Estimated by a model fitted to DFT

Formula & Method & Remark & Work of interfacial separation [J/m^2] \\
\hline
orthorhombic HfTe5 (010) on rhombohedral KBiS2 (11-20) & ML-predicted r2SCAN+rVV10 & this method failed a lab check: work of separation & 0.26 \\
cubic YB12 (111) on hexagonal BN (0001) & ML-predicted r2SCAN+rVV10 & this method failed a lab check: work of separation & 0.34 \\
P4/mmm FePt(001) on Fm-3m SrSe(100) & ML-predicted r2SCAN+rVV10 & this method failed a lab check: work of separation & 1.24 \\
orthorhombic PdSi (101) on orthorhombic Sr2Ge (001) & ML-predicted r2SCAN+rVV10 & this method failed a lab check: work of separation & 1.67 \\
P63mc GaN(10-10) on I-42d AgGaS2(101) & ML-predicted r2SCAN+rVV10 & - & 1.26 \\
Fd-3m MgCu2(110) on R32 Ni3S2(01-12) & ML-predicted r2SCAN+rVV10 & - & 3 \\
trigonal CaZn2P2 (0001) on hexagonal CdS (10-10) & ML-predicted r2SCAN+rVV10 & - & 0.93 \\
SiC (110) [F-43m] on orthorhombic BaSiO3 (001) & ML-predicted r2SCAN+rVV10 & - & 1.31 \\
orthorhombic Hf3AlN (001) on W (110) [Im-3m] & ML-predicted r2SCAN+rVV10 & - & 4.32 \\
rhombohedral KDyS2 (0001) on tetragonal Sr4P2O (110) & ML-predicted r2SCAN+rVV10 & - & 0.79 \\
P2/c ZnWO4(110) on Pnnm CaBr2(010) & ML-predicted r2SCAN+rVV10 & - & 0.69 \\
F-43m ZnTe(100) on P-4m2 InGaAs2(001) [zincblende (100)] & ML-predicted r2SCAN+rVV10 & - & 1.09 \\
cubic KMgF3 (100) on rhombohedral NaBiO3 (0001) & ML-predicted r2SCAN+rVV10 & - & 0.53 \\
orthorhombic MoP2 (010) on tetragonal W5Si3 (100) & ML-predicted r2SCAN+rVV10 & - & 2.14 \\
P21/c Bi2O3(010) on I41/a BaWO4(101) & ML-predicted r2SCAN+rVV10 & - & 0.81 \\
hexagonal Tb (10-10) on cubic Mg2Si (111) & ML-predicted r2SCAN+rVV10 & this method failed a lab check: work of separation & 1.7 \\
monoclinic TaSb2 (001) on tetragonal Cu2HgSiTe4 (110) & ML-predicted r2SCAN+rVV10 & this method failed a lab check: work of separation & 1.51 \\
P21/c Co2Al9(101) on R-3m B6As(01-12) & ML-predicted r2SCAN+rVV10 & this method failed a lab check: work of separation & 2.64 \\
orthorhombic SrSnO3 (010) on monoclinic XeF4 (10-2) & ML-predicted r2SCAN+rVV10 & - & 0.83 \\
P-3m1 TiSe2(0001) on P-3m1 Zr5Te6(10-10) & ML-predicted r2SCAN+rVV10 & - & 0.27 \\
hexagonal PtSb (10-10) on cubic Y2C3 (100) & ML-predicted r2SCAN+rVV10 & - & 1.9 \\
orthorhombic SiSe2 (010) on cubic KZnF3 (110) & ML-predicted r2SCAN+rVV10 & - & 0.21 \\
orthorhombic Cu2GeTe3 (101) on tetragonal Ir3Si (001) & ML-predicted r2SCAN+rVV10 & - & 2.75 \\
tetragonal CuInS2 (101) on rhombohedral Th3N4 (0001) & ML-predicted r2SCAN+rVV10 & - & 1.01 \\